Machine-learning estimates, not calculations

Formula; Functional; Remark; Work of separation W_sep [J m⁻²]
Pmmn Cu₃Al(100) deposited on R-3m Bi₂Te₃(0001); ML-estimated r2SCAN+rVV10; this method failed a lab check: work of separation; 0.77
Fddd TiSi₂(010) deposited on P4/mbm Hf₃Si₂(100); ML-estimated r2SCAN+rVV10; -; 3.68
Fm-3m HfC(100) deposited on Fm-3m Cs₂PbCl₆(100); ML-estimated r2SCAN+rVV10; this method failed a lab check: work of separation; 0.31
Pm-3m NbO(100) deposited on I4/mcm Ta₂B(001); ML-estimated r2SCAN+rVV10; -; 4.69
Pnma TiB(001) on Cmcm SnSe(010); ML-estimated r2SCAN+rVV10; this method failed a lab check: work of separation; 2.31
C2/m TaSb₂(20-1) deposited on R-3c RhF₃(01-12); ML-estimated r2SCAN+rVV10; this method failed a lab check: work of separation; 1.55
Sc-terminated ScB₂(11−21) (aluminium diboride type) covered by Cu₃Au(111); ML-estimated r2SCAN+rVV10; this method has passed no lab check, and failed one on pairs that react; 2.44
P4/nmm ZrSiSe(001) on C2/m In2Ge2O7(010); ML-estimated r2SCAN+rVV10; this method failed a lab check: work of separation; 0.51
Im-3m Cr(100) deposited on P2₁3 CoSi(100); ML-estimated r2SCAN+rVV10; -; 3.3
Pnma ScAlO₃(110) deposited on Cmc2₁ Si₂N₂O(010); ML-estimated r2SCAN+rVV10; -; 2.89
Pnma TiB(001) deposited on I-42d AgGaS₂(110); ML-estimated r2SCAN+rVV10; this method failed a lab check: work of separation; 2.59
F-43m GaP(100) deposited on R-3m CaCN₂(01-12); ML-estimated r2SCAN+rVV10; -; 0.76
Pnma Ru₂Si(001) deposited on P6₃/mmc WB₂(0001); ML-estimated r2SCAN+rVV10; -; 5.22
I4/mmm Rb₂CaH₄(001) deposited on P-3m1 ZrSe₂(0001); ML-estimated r2SCAN+rVV10; -; 0.23
Ta-terminated TaN(0001) (ε-TaN structure) covered by RuAl(110); ML-estimated r2SCAN+rVV10; this method has passed no lab check, and failed one on pairs that react; 5.43
P4/nmm AcOBr(001) deposited on Fm-3m PbSe(100); ML-estimated r2SCAN+rVV10; -; 0.43